Learned estimates of DFT results.

We ran ML-HSEsol, of the electrons alone, at long wavelengths on Cu₇Ga₉Se₇S₁₀ (space group I2₁2₁2₁, orthorhombic) and found that its n is 2.62.
When Li₃Ag₃PWS₈ (space group C2, monoclinic) is calculated with ML-DFT (r2SCAN), the n is 2.54.